{"compound": "AgCuIn2S4", "space_group": "P21", "system": "(101) surface", "method": "ML-r2SCAN+rVV10", "valence band maximum below the vacuum level [eV]": 5.5}
{"compound": "CaTiO₃(010) surface", "space_group": "P2₁/c, #14", "method": "ML-r2SCAN", "valence band maximum below the vacuum level [eV]": 6.5}
{"compound": "BeMgTe2P4", "space_group": "P21", "system": "(22-3) surface", "method": "ML-r2SCAN", "valence band maximum below the vacuum level [eV]": 5.2}
{"compound": "Mg₉In₁₄GeS₃₂(110) surface", "space_group": "Cmm2, #35", "method": "ML-r2SCAN", "valence band maximum below the vacuum level [eV]": 6.2}
{"compound": "NaGa₃HgS₆(100) surface", "space_group": "C2, #5", "method": "ML-r2SCAN", "valence band maximum below the vacuum level [eV]": 6.1}
{"compound": "Rb₄SbTe₃(110) surface", "space_group": "Ccce, #68", "method": "ML-r2SCAN+rVV10", "valence band maximum below the vacuum level [eV]": 2.9}
{"compound": "Hf₃MoN₆(111) surface", "space_group": "Ibca, #73", "method": "ML-r2SCAN", "valence band maximum below the vacuum level [eV]": 5.3}
{"compound": "CsZnGaTe₃(110) surface", "space_group": "C222₁, #20", "method": "ML-r2SCAN+rVV10", "valence band maximum below the vacuum level [eV]": 4.6}